A fitted model's guesses for known or invented materials (not first-principles results):

When a Ni-for-Mg substitution (NiMg) in magnesium metasilicate (space group C2/m) is calculated with an ML model of the study of a defect (r2SCAN, against HSE06's band edges) (remark: further charges may be stable), the defect formation energy E_f (E_F at midgap, most favorable chemical potentials) is 0.27 eV.

We ran ML-r2SCAN with HSE06 band edges on Zn on Te's site in Mg4BeZnTe6 (space group C2) (in the growth that favours it most) (remark: further charges may be stable) and found that its energy of defect formation with the Fermi level at the gap centre is 3.25 eV.

When an interstitial H atom (H_i) in Sc3InN4 (space group Cm) (at the defect's most favorable μ limit) is calculated with ML-r2SCAN with HSE06 band edges (remark: further charges may be stable), the energy of defect formation with the Fermi level at the gap centre is 0.48 eV.

We ran ML-r2SCAN+rVV10 with HSE06 band edges on a Se vacancy (VSe) in Mg4MnTe4Se (space group I-4) (at the defect's most favorable μ limit) (remark: further charges may be stable) and found that its energy of defect formation with the Fermi level at the gap centre is 2.10 eV.

We ran ML-r2SCAN with HSE06 band edges on a Pd-for-Hg substitution (PdHg) in Cu2HgSiTe2S2 (space group C2) (at the defect's most favorable μ limit) (remark: further charges may be stable) and found that its energy of defect formation with the Fermi level at the gap centre is 1.02 eV.

We ran ML-r2SCAN with HSE06 band edges on an O vacancy (VO) in Cd2PdO4 (space group Pbam) (at the defect's most favorable μ limit) (remark: further charges may be stable) and found that its energy of defect formation with the Fermi level at the gap centre is 1.14 eV.

When interstitial H in Rb2CaSe2 (space group P-3m1) is calculated with an ML model of the study of a defect (r2SCAN+rVV10, against HSE06's band edges) (remark: further charges may be stable), the defect formation energy E_f (E_F at midgap, most favorable chemical potentials) is 1.54 eV.

When a S-for-P substitution (SP) in platinum diphosphide (space group Pa-3) (at the defect's most favorable μ limit) is calculated with ML-r2SCAN with HSE06 band edges (remark: further charges may be stable), the energy of defect formation with the Fermi level at the gap centre is 0.53 eV.

We ran ML-r2SCAN with HSE06 band edges on a N-for-O substitution (NO) in β-zinc oxalate (at the defect's most favorable μ limit) (remark: further charges may be stable) and found that its energy of defect formation with the Fermi level at the gap centre is 2.46 eV.

When a Ca vacancy (VCa) in Ca4As6O19 (space group P-1) (at the defect's most favorable μ limit) is calculated with ML-r2SCAN with HSE06 band edges (remark: further charges may be stable), the energy of defect formation with the Fermi level at the gap centre is 2.34 eV.

When a N-for-O substitution (NO) in yttrium carbonate (space group I213) (at the defect's most favorable μ limit) is calculated with ML-r2SCAN with HSE06 band edges (remark: further charges may be stable), the energy of defect formation with the Fermi level at the gap centre is 2.82 eV.

We ran ML-r2SCAN+rVV10 with HSE06 band edges on a N-for-Te substitution (NTe) in Ag2CdGeTe3Se (space group Cm) (at the defect's most favorable μ limit) (remark: further charges may be stable) and found that its energy of defect formation with the Fermi level at the gap centre is 3.14 eV.

When a N-for-Te substitution (NTe) in MgGeTe2 (space group R-3m) (at the defect's most favorable μ limit) is calculated with ML-r2SCAN+rVV10 with HSE06 band edges (remark: further charges may be stable), the energy of defect formation with the Fermi level at the gap centre is 1.93 eV.

When antisite S on the O sublattice (SO) in Y3OPS2 (space group C2/m) (at the defect's most favorable μ limit) is calculated with ML-r2SCAN with HSE06 band edges (remark: further charges may be stable), the energy of defect formation with the Fermi level at the gap centre is 1.44 eV.

We ran an ML model of the study of a defect (r2SCAN+rVV10, against HSE06's band edges) on an interstitial B atom (B_i) in ScSb3S6 (space group P21/m) (remark: further charges may be stable) and found that its defect formation energy E_f (E_F at midgap, most favorable chemical potentials) is 1.32 eV.

We ran ML-r2SCAN with HSE06 band edges on Zn vacancy in Zn5OS4 (space group P63/m) (in the growth that favours it most) (remark: further charges may be stable) and found that its energy of defect formation with the Fermi level at the gap centre is 2.08 eV.

We ran ML-r2SCAN+rVV10 with HSE06 band edges on Sb vacancy in Al4SbAs3 (space group P-43m) (in the growth that favours it most) (remark: further charges may be stable) and found that its energy of defect formation with the Fermi level at the gap centre is 2.85 eV.

When an O interstitial (O_i) in Hf18Hg6WO44 (space group P-1) (at the defect's most favorable μ limit) is calculated with ML-r2SCAN with HSE06 band edges (remark: further charges may be stable), the energy of defect formation with the Fermi level at the gap centre is 1.32 eV.

We ran ML-r2SCAN with HSE06 band edges on Ba vacancy in BaZnO2 (space group Pnma) (in the growth that favours it most) (remark: further charges may be stable) and found that its energy of defect formation with the Fermi level at the gap centre is 1.15 eV.

When a S-for-Cl substitution (SCl) in actinium chloride (space group P63/m) (at the defect's most favorable μ limit) is calculated with ML-r2SCAN+rVV10 with HSE06 band edges (remark: further charges may be stable), the energy of defect formation with the Fermi level at the gap centre is 0.78 eV.

When S on Rb's site in Rb3CoO2 (space group Pnma) (in the growth that favours it most) is calculated with ML-r2SCAN with HSE06 band edges (remark: further charges may be stable), the energy of defect formation with the Fermi level at the gap centre is 1.93 eV.

We ran ML-r2SCAN with HSE06 band edges on Se on Mg's site in Mg3BeSe4 (space group P-43m) (in the growth that favours it most) (remark: further charges may be stable) and found that its energy of defect formation with the Fermi level at the gap centre is 1.51 eV.

When an O-for-P substitution (OP) in In3AsP2 (space group Cc) (at the defect's most favorable μ limit) is calculated with ML-r2SCAN+rVV10 with HSE06 band edges (remark: further charges may be stable), the energy of defect formation with the Fermi level at the gap centre is 1.44 eV.

When a Sn-for-As substitution (SnAs) in MgAs4 (space group P41212) (at the defect's most favorable μ limit) is calculated with ML-r2SCAN with HSE06 band edges (remark: further charges may be stable), the energy of defect formation with the Fermi level at the gap centre is 0.68 eV.

We ran ML-r2SCAN with HSE06 band edges on Pr on Ba's site in BaPrSn2S6 (space group Pmc21) (in the growth that favours it most) (remark: further charges may be stable) and found that its energy of defect formation with the Fermi level at the gap centre is -0.07 eV.

We ran ML-r2SCAN with HSE06 band edges on interstitial O in SrZr2O5 (space group Cmcm) (in the growth that favours it most) (remark: further charges may be stable) and found that its energy of defect formation with the Fermi level at the gap centre is 0.97 eV.

We ran an ML model of the study of a defect (r2SCAN+rVV10, against HSE06's band edges) on an interstitial Na atom (Na_i) in gallium arsenide (space group P63mc) (remark: further charges may be stable) and found that its defect formation energy E_f (E_F at midgap, most favorable chemical potentials) is 1.15 eV.

When a Sr vacancy (VSr) in Sr3Mg3Te2O12 (space group Ia-3d) (at the defect's most favorable μ limit) is calculated with ML-r2SCAN with HSE06 band edges (remark: further charges may be stable), the energy of defect formation with the Fermi level at the gap centre is 2.68 eV.

We ran ML-r2SCAN with HSE06 band edges on an O interstitial (O_i) in Hf3ZrO8 (space group P1) (at the defect's most favorable μ limit) (remark: further charges may be stable) and found that its energy of defect formation with the Fermi level at the gap centre is 1.38 eV.

When an O vacancy (VO) in Ca3Ga2Si3O12 (space group Ia-3d) (at the defect's most favorable μ limit) is calculated with ML-r2SCAN with HSE06 band edges (remark: further charges may be stable), the energy of defect formation with the Fermi level at the gap centre is 1.93 eV.

When a Cl-for-O substitution (ClO) in Lu2Ti4O11 (space group C2/c) (at the defect's most favorable μ limit) is calculated with ML-r2SCAN with HSE06 band edges (remark: further charges may be stable), the energy of defect formation with the Fermi level at the gap centre is 0.50 eV.

We ran ML-r2SCAN with HSE06 band edges on a B interstitial (B_i) in magnesium metaborate (space group Pbcn) (at the defect's most favorable μ limit) (remark: further charges may be stable) and found that its energy of defect formation with the Fermi level at the gap centre is 4.17 eV.